Properties predicted by machine learning (not calculations):

| Formula | Symmetry | System | Functional | Remark | Result |
|---|---|---|---|---|---|
| amorphous Si46K27Ir27 oxide | - | - | ML-r2SCAN+rVV10 | a learned potential made the glass | density 3.93 g/cm³ |
| LiLuTeS | I4_132 | - | ML-r2SCAN+rVV10 | - | hole mass 0.59 m_e |
| amorphous S6Sb7Se73Si14 | - | - | ML-r2SCAN | a learned potential made the glass | static dielectric constant 8.7 |
| amorphous Nb2O5-WO3-TiO2-SiO2 (24.7 mol% TiO2, 23.5 mol% Nb2O5 and 9.9 mol% SiO2, balance WO3) | - | - | ML-r2SCAN+rVV10 | a learned potential made the glass | density 4.37 g/cm³ |
| ordered Ba0.5Sr0.5MgGe | P-3m1 | - | ML-r2SCAN | - | bulk modulus 38.3 GPa |
| Sr5O4 | C2/m | (001) face | ML-r2SCAN+rVV10 | - | surface energy 0.63 J/m² |
| Pd (111)–monazite-type LaPO4 (001) interface | - | - | ML-r2SCAN+rVV10 | this method failed a lab check | work of separation 0.86 J/m² |
| InNb2S4 | Imm2 | (010) face | ML-r2SCAN+rVV10 | - | surface energy 0.21 J/m² |
| Rb3GdSb2O6 | P-3m1 | - | ML-r2SCAN | - | hole mass 1.27 m_e |
| Lu6In5SbO18 | P1 | (010) face, from the bulk band edges | ML-HSE06 | - | ionization potential 5.56 eV |
| LiMo2O4 | Imma | (110) face | ML-r2SCAN+U+rVV10 | - | surface energy 1.41 J/m² |
| RbHgF3 (110)/CaNb2O6 (100) | - | - | ML-r2SCAN+rVV10 with HSE06 band edges | - | valence offset (film less substrate) 0.27 eV |